Estimated by a model fitted to DFT

Crystal & Symmetry & Case & Theory & Result \\
\hline
diamond cubic Si & Fd-3m & Pd on Si's site next to Pd on Si's site & ML-estimated HSE06 hybrid DFT & binding energy (positive means attraction) for Pd_Si′ + Pd_Si′ -> (Pd_Si–Pd_Si)′′ 1.04 eV \\
diamond-cubic germanium & #227 & Na interstitial adjacent to substitutional B & ML-predicted HSE06 hybrid DFT & binding energy (positive means attraction) for Fermi energy at the conduction band edge 0.26 eV \\
c-indium sesquioxide & - & S substituting for O adjacent to Fe substituting for In & surrogate HSE06 hybrid DFT & binding energy (positive means attraction) for Fermi energy at the conduction band edge 0.51 eV \\
corundum (aluminium oxide) & - & H interstitial adjacent to Lu substituting for Al & estimated HSE06 hybrid DFT & binding energy (positive means attraction) for Lu_Al^{×} + H_i′ -> (Lu_Al–H_i)′ 0.57 eV \\
zincblende gallium antimonide & - & Fe interstitial adjacent to Be substituting for Ga & ML-HSE06 hybrid DFT & binding energy (positive means attraction) for Be_Ga′ + Fe_i^{×} -> (Be_Ga–Fe_i)′ 0.11 eV \\
monoclinic hafnium dioxide & #14 & vanadium interstitial adjacent to F substituting for O & surrogate HSE06 hybrid DFT & binding energy (positive means attraction) for F_O^{•} + vanadium_i^{•••} -> (F_O–vanadium_i)^{••••} -0.67 eV \\
hexagonal La2O3 & P-3m1 & Cl on O's site next to a vacancy of O & ML-HSE06 hybrid DFT & binding energy (positive means attraction) for Cl_O^{•} + Vac_O^{••} -> (Cl_O–Vac_O)^{•••} 0.15 eV \\
cubic zinc telluride & - & Cu interstitial adjacent to Si substituting for Zn & surrogate HSE06 hybrid DFT & binding energy (positive means attraction) for Fermi energy at the conduction band edge 0.71 eV \\
InGaZnO4 & P2/m & Sr on Zn's site next to a vacancy of O, an ordered alloy & ML-HSE06 hybrid DFT & binding energy (positive means attraction) for neutral pair from neutral constituents 0.34 eV \\
wurtzite gallium(III) nitride & #186 & Nb substituting for Ga adjacent to Ca substituting for Ga & ML-estimated HSE06 hybrid DFT & binding energy (positive means attraction) for neutral pair from neutral constituents 2.93 eV \\
beta-Si3N4 & P63/m & O on N's site next to interstitial K & ML-predicted HSE06 hybrid DFT & binding energy (positive means attraction) for O_N^{•} + K_i^{•} -> (O_N–K_i)^{••} -0.63 eV \\
zincite (zinc(II) oxide) & - & Te substituting for O adjacent to Ag substituting for Zn & ML-estimated HSE06 hybrid DFT & binding energy (positive means attraction) for Fermi energy at the conduction band edge 0.33 eV \\